These calculated values have been blurred a little, so none is exact

## zinc blende boron nitride, diffusion of interstitial Co, net charge 0, unpaired electrons: 1
approximate DFT-r2SCAN results
E_mig for 3D diffusion: 0.96 eV

## gallium mononitride, As(N)–V(N)
approximate DFT-HSE06 results
pairing energy ((As(N)–V(N))[0] formed from As(N)[0] + V(N)[0], positive = bound): 0.75 eV